Estimated by a model fitted to DFT

Compound & Method & Remark & W$_{sep}$ [J/m^2] \\
\hline
gold(001)–thorium dioxide (110) interface & ML-estimated r²SCAN+rVV10 & this method failed a lab check: a work of adhesion's change between two substrates & 1 \\
cubic germanium(110) covered by cubic tantalum(111) & ML-estimated r²SCAN+rVV10 & this method failed a lab check: work of separation & 3.92 \\
tetragonal indium(110) covered by monoclinic Nb$_2$Se(001) & ML-estimated r²SCAN+rVV10 & - & 0.85 \\
rhombohedral RbYS$_2$(0001) covered by tetragonal niobium arsenide (103) & ML-estimated r²SCAN+rVV10 & this method failed a lab check: work of separation & 0.32 \\